We used a machine-learned model to estimate what the named method would give for every value below; these are not calculations or measurements. Some random noise has been added.

The binding energy (positive if they attract) (between neutral defects) that ML-estimated HSE06 hybrid DFT assigns to a vacancy–palladium defect pair (V_O–Pdᵢ) in rhombohedral LaAlO₃ (R3̄c) is 4.02 eV.
Going by ML-estimated HSE06 hybrid DFT, the neutral-pair binding energy (positive when the pair is more stable than its separate neutral parts) for the centre in 1L MoS$_2$ resulting from the capture of one tantalum atom adsorbed on the sheet by the Mo monovacancy should be about 7.1 eV.
Going by ML-estimated HSE06 hybrid DFT, the binding energy (positive if they attract) (between neutral defects) for Sn on Y's site next to interstitial Au in cubic Y2O3 (Ia-3) should be 3.6 eV.
System: a lithium-for-silicon substitution paired with a hydrogen interstitial defect (Li_Si–Hᵢ) in β-trisilicon tetranitride; functional: ML-estimated HSE06 hybrid DFT; pair binding energy for neutral pair from neutral constituents (isolated defects minus complex): 5.21 eV.
What does ML-estimated HSE06 hybrid DFT give for the pair binding energy (neutral pair from neutral constituents, energy released on pairing) of the complex formed by chlorine in an interstitial position and nickel in an interstitial position in 2H-MoS2? about 1.08 eV.
What does ML-estimated HSE06 hybrid DFT give for the binding energy (positive if they attract) (between neutral defects) of a H–C defect pair (Hᵢ–Cᵢ) in 2H-MoS₂? about 1.0 eV.
Our ML-estimated HSE06 hybrid DFT estimate of the binding energy (positive if they attract) (between neutral defects) for a vacancy of Hf next to Cd on Hf's site in monoclinic HfO2 (P21/c) is 0.4 eV.
Estimated binding energy (positive if they attract) (between neutral defects) for In_Si–Cl_O in zircon (ZrSiO4) (ML-estimated HSE06 hybrid DFT): about 6.4 eV.
For Br replacing As adjacent to Cd replacing In in CuAu-I ordered In0.5Ga0.5As (P-4m2, ordered mixed crystal), ML-estimated HSE06 hybrid DFT gives the E_b (neutral pair from neutral constituents, energy cost of separating the pair) as 1.5 eV.
Here the binding energy Eb for neutral defects (energy released on pairing) for the tantalum–ruthenium complex (Taᵢ–Ru_{Ti}) in anatase (titanium dioxide) is given by ML-estimated HSE06 hybrid DFT as about 3.6 eV.
What does ML-estimated HSE06 hybrid DFT give for the complex binding energy (sum of the two neutral formation energies minus that of the neutral pair) of arsenic on the S sublattice and the molybdenum adatom in adjacent positions in the 1L MoS$_2$ lattice? 2.4 eV.
Within ML-estimated HSE06 hybrid DFT, the binding energy (positive if they attract) (between neutral defects) for Al on Ga's site next to P on Ga's site in zinc-blende GaSb (F-43m) comes to about 0.6 eV.
The ML-estimated HSE06 hybrid DFT binding energy (positive if they attract) (between neutral defects) for the F–Pd complex (F_{N}–Pd_{B}) in hexagonal BN is about 5.4 eV.
